# A fitted model's guesses (not simulated directly)

Calculations on monolayer BiOBr on Ta2Se with ML-r2SCAN+rVV10 yield an unrelaxed work of adhesion of 0.3 J/m^2.

Calculations on the monolayer BiOBr/PtTe₂ interface with ML-r2SCAN+rVV10 yield an unrelaxed work of adhesion of 0.2 J/m^2.

Calculations on the monolayer WSi₂N₄/TaC(100) interface with ML-r2SCAN+rVV10 yield an unrelaxed work of adhesion of 0.4 J/m^2.

With ML-r2SCAN+rVV10, we obtain for the monolayer antimonene/TiC(100) interface an unrelaxed work of adhesion of 0.6 J/m^2.